Estimated by a model fitted to DFT

## α-Al2O3, substitutional N impurity at the O site complexed with a substitutional S impurity at the O site
estimated HSE06 results
remark: shallow levels aren't counted
charge-state transition level (+3/+4) referenced to the VBM: 0.37 eV

## monoclinic HfO2, substitutional B impurity at the Hf site complexed with a Hf monovacancy
surrogate HSE06 results
remark: shallow levels aren't counted
charge-state transition level (-5/-3) referenced to the VBM: 2.39 eV

## HfSiO4 (I41/amd), substitutional C impurity at the O site complexed with a substitutional Mg impurity at the Si site
ML-estimated HSE06 results
remark: shallow levels aren't counted
charge-state transition level (+2/+3) referenced to the VBM: 2.41 eV

## 4H-SiC (P63mc), I on Si's site next to Sn on Si's site
surrogate HSE06 results
remark: shallow levels aren't counted
charge-state transition level (0/+1) referenced to the VBM: 2.46 eV